Approximate values: calculated results with some random noise added.

In approximate DFT-HSE06, the binding energy (positive if they attract) (Be_Ga(-1) + Ga_As(-1) → Be_Ga–Ga_As(-2)) associated with Be on Ga's site next to Ga on As's site in zinc-blende GaAs (F-43m) is about 0.1 eV.
Using approximate DFT-HSE06, we find that the binding energy (positive if they attract) (Fermi level at the conduction band's bottom) for substitutional hafnium on the indium site neighboring substitutional aluminum on the zinc site in monoclinic IGZO (P2/m, ordered alloy) is -0.1 eV.
[approximate DFT-HSE06] The binding energy (positive if they attract) (Fermi level at the valence band's top) for a gallium monovacancy neighboring substitutional indium on the gallium site in zinc-blende gallium arsenide (F-43m) (remark: In_Ga–v_Ga can rearrange into a lower defect; v_Ga can rearrange into a lower defect) is about 0.24 eV.
The value we adopt for the approximate DFT-HSE06 binding energy (positive if they attract) (Mg_B(0) + Si_B(+1) → Mg_B–Si_B(+1)) of substitutional silicon on the boron site neighboring substitutional magnesium on the boron site in h-boron nitride (P63/mmc) is about 0.78 eV.
The table lists the approximate DFT-HSE06 binding energy (positive if they attract) (Fermi level at the host's own trapped hole's level) for hydrogen at an interstitial site neighboring hydrogen at an interstitial site in monoclinic ordered Hf0.5Zr0.5O2 (Pc, ordered alloy) as about -0.2 eV.
Next is substitutional nitrogen on the oxygen site neighboring substitutional gallium on the tin site in alpha-tin monoxide, where approximate DFT-HSE06 puts the binding energy (positive if they attract) (Fermi level at mid-gap) at about 0.29 eV.
We report the approximate DFT-HSE06 binding energy (positive if they attract) (Fermi level at the host's own trapped hole's level) for a native oxygen interstitial neighboring substitutional zirconium on the lanthanum site in A-lanthanum oxide (remark: the host may rearrange around O_i(+2)) as -0.21 eV.
With the approximate DFT-HSE06 functional, the binding energy (positive if they attract) (Fermi level at the conduction band's bottom) for a native oxygen interstitial neighboring a native oxygen interstitial in m-hafnium oxide (remark: O_i–O_i(-4) may not be converged) works out to -0.29 eV.
The approximate DFT-HSE06 prediction for the binding energy (positive if they attract) (Fermi level at the conduction band's bottom) of substitutional tin on the gallium site neighboring substitutional chlorine on the oxygen site in β-gallium oxide is about -1.3 eV.
Note that the approximate DFT-r2SCAN binding energy (positive if they attract) (v_O(-1) + v_O(0) → v_O–v_O(-1)) for an oxygen monovacancy neighboring an oxygen monovacancy in sinoite (disilicon dinitride oxide) is about 0.55 eV.
We report the approximate DFT-HSE06 binding energy (positive if they attract) (Ge_Ga(+1) + H_i(+1) + 2 e⁻ → Ge_Ga–H_i(0)) for hydrogen at an interstitial site neighboring substitutional germanium on the gallium site in β-gallium oxide (C2/m) as about 1.07 eV.
Modelling a native oxygen interstitial neighboring a native oxygen interstitial in bixbyite yttrium oxide (remark: O_i–O_i(-4) is lower with its parts further apart) with approximate DFT-HSE06, one finds that the binding energy (positive if they attract) (Fermi level at the conduction band's bottom) is -1.46 eV.
This section concerns substitutional silicon on the scandium site neighboring substitutional fluorine on the oxygen site in cubic scandium oxide, whose binding energy (positive if they attract) (F_O(+1) + Si_Sc(+1) → F_O–Si_Sc(+2)) in approximate PBE0 is about 0.06 eV.
For a system consisting of a molybdenum monovacancy neighboring substitutional tungsten on the molybdenum site in 2H-molybdenum disulfide, the approximate DFT-r2SCAN binding energy (positive if they attract) (W_Mo(0) + v_Mo(-2) → W_Mo–v_Mo(-2)) is -0.03 eV.
Applied to Sn on Hf's site next to interstitial Li in monoclinic HfO2 (P21/c), approximate DFT-HSE06 gives the binding energy (positive if they attract) (Fermi level at the host's own trapped hole's level) as 0.65 eV.
In the case of substitutional lanthanum on the hafnium site neighboring substitutional lanthanum on the hafnium site in orthorhombic hafnium oxide (Pca21), the binding energy (positive if they attract) (Fermi level at mid-gap) from approximate DFT-HSE06 is -0.21 eV.
Note that the approximate DFT-HSE06 binding energy (positive if they attract) (v_Zn(-1) + v_Zn(+1) → v_Zn–v_Zn(0)) for a vacancy of Zn next to a vacancy of Zn in InGaZnO4 (P2/m, an ordered alloy) (remark: v_Zn–v_Zn(0) can rearrange into a lower defect; v_Zn–v_Zn can rearrange into a lower defect; the host may rearrange around v_Zn(+1); a lower state of v_Zn(+1) may be missing) is 1.56 eV.
Density functional theory with approximate DFT-HSE06 puts the binding energy (positive if they attract) (Fermi level at the conduction band's bottom) for lithium at an interstitial site neighboring substitutional carbon on the oxygen site in beta-gallium oxide at 1.26 eV.
